Throughout this document, values are a machine-learned model's estimates of what the named functional would produce, not calculations or measurements. Some random noise has been added.

For the nearest-neighbour pair of Al at an interstitial site and one W atom in place of a host Al atom in LaAlO3, the surrogate HSE06 defect binding energy (pair and separate parts all uncharged, positive means bound) is -0.2 eV.
The value we adopt for the surrogate HSE06 binding energy (cost of moving the two defects far apart, all species neutral) of a pair of adjacent defects in GaP (F-43m) comprising F at a site normally held by P and an interstitial Pd atom is about 2.1 eV.
With surrogate HSE06, the neutral-pair binding energy for an interstitial N atom and an interstitial Nb atom on neighbouring sites in wurtzite AlN is 4.8 eV.
Estimated pairwise binding energy for interstitial Ta as a nearest neighbour of S at a site normally held by O in InGaZnO4 (P2/m) (remark: all defects neutral) (surrogate HSE06): -0.6 eV.
Modelling a defect pair in LaAlO3 (R-3c) with substitutional Ba on the Al site next to Na on the Al sublattice with surrogate HSE06, one finds that the binding energy (separated minus paired, all defects neutral) is -0.45 eV.
Note that the surrogate HSE06 defect-defect binding energy for a single H atom replacing Mo as a nearest neighbour of a single Mo vacancy in monolayer MoTe2 (remark: all defects neutral) is 0.9 eV.
In the surrogate HSE06 description of one Al atom in place of a host Cd atom directly beside one Pt atom in place of a host Cd atom in CdTe (remark: all defects neutral), the defect-defect binding energy is 0.22 eV.
Entry for the Cl interstitial adjacent to substitutional In on the Ga site in GaAs (F-43m): surrogate HSE06 binding energy (cost of moving the two defects far apart, all species neutral) = 0.0 eV.
Using surrogate HSE06, we find that the neutral-pair binding energy for F at a site normally held by Se and the O_Se substitutional defect on neighbouring sites in monolayer WSe2 is 0.5 eV.
For a vacancy on the O sublattice and a single Cl atom replacing O in adjacent positions in the Y2O3 lattice, the surrogate HSE06 binding energy (separated minus paired, all defects neutral) is 0.09 eV.
In the case of InGaZnO4 (P2/m) with a single Cr interstitial sitting right next to Au on the Zn sublattice, the defect-pair binding energy (all species neutral, positive for attraction) from surrogate HSE06 is 3.59 eV.
In surrogate HSE06, the neutral-pair binding energy associated with the 1NN complex of one Sc atom in an interstitial position with the Sn_Al substitutional defect in AlAs (F-43m) is about 0.3 eV.
Next is the first-neighbour pair formed by a single Na interstitial and a single Mg atom replacing Zr in ZrSiO4, where surrogate HSE06 puts the defect-pair binding energy (all species neutral, positive for attraction) at 6.26 eV.
